Machine-learning estimates, not calculations

estimated HSE06 predicts that the Li_Hf–S_O center in monoclinic hafnium dioxide [P2_1/c, no. 14] has an association energy for Li_Hf[-1] + S_O[+4] ⇌ (Li_Hf–S_O)[+3] (> 0 is attractive) of 5.73 eV.